Estimates for ideal, clean interfaces

Ba(110) on FeB-type ZrSi(210) by estimated r2SCAN+rVV10 (remark: this method has passed no lab check, and failed one on pairs that react) → ideal work of separation (W_sep) 1.49 J/m2
RbO(011) [Immm] covered by Zr(10-10) [P6_3/mmc] by estimated r2SCAN+rVV10 (remark: this method failed a lab check: work of separation) → separation work 0.72 J/m2
P63/m Nb3Se4(10-10) on Im-3m W(110) by estimated r2SCAN+rVV10 → separation work 2.15 J/m2
BaAg2(011) [Imma] covered by Cr(100) [Im-3m] by estimated r2SCAN+rVV10 → separation work 1.46 J/m2